| Crystal | Symmetry | Case | Functional | Remark | Result |
|---|---|---|---|---|---|
| CaGe2O5 | No. 55 | O interstitial (O(i)), in the growth environment that most promotes this defect | ML-r2SCAN with HSE06 band edges | further charges may be stable | defect formation energy with E_F halfway between the VBM and CBM 3.33 eV |
| GaB4As5 | I-4 | Co on B's site | an ML model of the study of a defect (r2SCAN+rVV10, against HSE06's band edges) | further charges may be stable | defect formation enthalpy at mid-gap E_F under the growth conditions most favourable to the defect 1.72 eV |
| SrMgSiAg2S7 | No. 2 | Ag vacancy (V(Ag)), in the growth environment that most promotes this defect | ML-r2SCAN with HSE06 band edges | further charges may be stable | defect formation energy with E_F halfway between the VBM and CBM 0.03 eV |
| Be3ZnTe4 | No. 215 | interstitial K atom (K(i)), in the growth environment that most promotes this defect | ML-r2SCAN with HSE06 band edges | further charges may be stable | defect formation energy with E_F halfway between the VBM and CBM 3.90 eV |
| Mg2Si | Fm-3m | Gd on Mg's site, in the growth that favours it most | ML-r2SCAN with HSE06 band edges | further charges may be stable | defect formation energy with E_F halfway between the VBM and CBM 0.68 eV |
| SnCaSr | No. 62 | interstitial H atom (H(i)) | an ML model of the study of a defect (r2SCAN, against HSE06's band edges) | further charges may be stable | defect formation enthalpy at mid-gap E_F under the growth conditions most favourable to the defect 0.61 eV |
| W2EuKO8 | No. 15 | Zr substitutional on W (Zr(W)), in the growth environment that most promotes this defect | ML-r2SCAN with HSE06 band edges | further charges may be stable | defect formation energy with E_F halfway between the VBM and CBM 2.26 eV |
| beryllium carbonate | No. 91 | interstitial H atom (H(i)) | an ML model of the study of a defect (r2SCAN, against HSE06's band edges) | further charges may be stable | defect formation enthalpy at mid-gap E_F under the growth conditions most favourable to the defect 2.23 eV |
| TiMg3SrN4 | No. 88 | C substitutional on N (C(N)), in the growth environment that most promotes this defect | ML-r2SCAN with HSE06 band edges | further charges may be stable | defect formation energy with E_F halfway between the VBM and CBM 1.51 eV |
| Al2GaP3 | No. 9 | Co substitutional on Ga (Co(Ga)), in the growth environment that most promotes this defect | ML-r2SCAN with HSE06 band edges | further charges may be stable | defect formation energy with E_F halfway between the VBM and CBM 1.50 eV |
| In14Tl3Na9K2S28 | No. 148 | K-on-In antisite defect (K(In)), in the growth environment that most promotes this defect | ML-r2SCAN+rVV10 with HSE06 band edges | further charges may be stable | defect formation energy with E_F halfway between the VBM and CBM 1.31 eV |
| ZnBeMgS3 | No. 36 | Ni substitutional on Be (Ni(Be)) | an ML model of the study of a defect (r2SCAN, against HSE06's band edges) | further charges may be stable | defect formation enthalpy at mid-gap E_F under the growth conditions most favourable to the defect 0.43 eV |
| ZnCdS2 | No. 115 | P substitutional on S (P(S)) | an ML model of the study of a defect (r2SCAN, against HSE06's band edges) | further charges may be stable | defect formation enthalpy at mid-gap E_F under the growth conditions most favourable to the defect 1.04 eV |
| rubidium carbonate | No. 15 | O vacancy (V(O)), in the growth environment that most promotes this defect | ML-r2SCAN with HSE06 band edges | further charges may be stable | defect formation energy with E_F halfway between the VBM and CBM 1.00 eV |
| ScAgBaSe3 | No. 11 | Rb substitutional on Ba (Rb(Ba)), in the growth environment that most promotes this defect | ML-r2SCAN+rVV10 with HSE06 band edges | further charges may be stable | defect formation energy with E_F halfway between the VBM and CBM -0.27 eV |
| Zr2Al2Ca2O9 | No. 60 | Al-on-Zr antisite defect (Al(Zr)), in the growth environment that most promotes this defect | ML-r2SCAN with HSE06 band edges | further charges may be stable | defect formation energy with E_F halfway between the VBM and CBM 0.62 eV |